Output of a DFT surrogate for possibly hypothetical materials (not calculations):

When triclinic AcLaMn6O16 (space group P-1, No. 2) is calculated with ML-hybrid DFT (HSE06), the reflectivity below the band gap is 0.163.